Properties predicted by machine learning for real and hypothetical materials (not first-principles results)

Q: What does an ML model of the study of a defect (r2SCAN+rVV10, against HSE06's band edges) give for F_i in Ge1 Mg1 P1 Sb1 (#4) (remark: further charges may be stable)?
A: The mid-gap defect formation energy in the most favourable chemical-potential limit is 1.68 eV.